Q: What does ML-DD-r²SCANH give for BaBe$_5$N$_4$ in I-4, #82?
A: The estimated band gap is 3.63 eV.

Task: estimate the ML-HSE06 result for Tl$_3$AgCa$_2$F$_9$ in P-3m1, #164.
Answer: estimated band gap 0.00 eV

Q: What does ML-HSE06 give for CaHg$_2$O$_3$ in P6$_3$/mcm, #193?
A: The estimated band gap is 2.51 eV.

Q: What does ML-HSE06 give for Mg$_2$CdV$_2$O$_8$ in P2$_1$/c, #14?
A: The estimated band gap is 4.77 eV.

Task: estimate the ML-HSE06 result for Li$_5$AsSe$_4$Cl$_2$ in Amm2, #38.
Answer: estimated band gap 2.10 eV

Task: estimate the ML-DD-r²SCANH with spin-orbit coupling result for ScNb$_3$O$_9$ in Pmc2$_1$, #26.
Answer: estimated band gap 4.64 eV

Q: What does ML-HSE06 give for Mg$_2$La$_2$Co$_4$O$_{11}$ in Cmmm, #65?
A: The estimated band gap is 1.61 eV.

Q: What does ML-DD-RSH-CAM with spin-orbit coupling give for Tb$_3$Hg$_4$PoSb$_3$Te$_{12}$ in C2, #5 (remark: 4f levels left out)?
A: The estimated band gap is 0.73 eV.

Q: What does ML-HSE06 give for TeSO$_5$ in P-1, #2?
A: The estimated band gap is 4.88 eV.

Task: estimate the ML-HSE06 result for Ce$_3$NO$_3$ in Pnma, #62.
Answer: estimated band gap 1.00 eV

Q: What does ML-HSE06 give for Si$_{15}$AsH$_{32}$C$_{15}$N in P2$_1$/c, #14?
A: The estimated band gap is 3.98 eV.

Q: What does ML-HSE06 give for Rb$_3$Ca$_2$CdF$_9$ in P-3m1, #164?
A: The estimated band gap is 7.55 eV.

Q: What does ML-HSE06 give for K$_2$PtO$_3$ in Fddd, #70?
A: The estimated band gap is 2.75 eV.

Q: What does ML-HSE06 give for Mn$_2$RuRh in Pmmm, #47?
A: The estimated band gap is 0.00 eV.

Task: estimate the ML-DD-RSH-CAM with spin-orbit coupling result for KNb3V2As3O20 in P-1.
Answer: estimated band gap 4.09 eV

Q: What does ML-HSE06 give for Cs$_2$PbNiO$_4$ in C2, #5?
A: The estimated band gap is 2.24 eV.